# Surrogate-model predictions for materials that may not exist (not calculations)

Mg2VPRh2O10 (Pm)
functional: ML-r2SCAN shifted to the HSE06 gap
static refractive index n(0): 2.19

ZnAl4Sb4S (R3m), at 300 K
functional: ML-r2SCAN+rVV10
phonon thermal conductivity parallel to c: 10.2 W/mK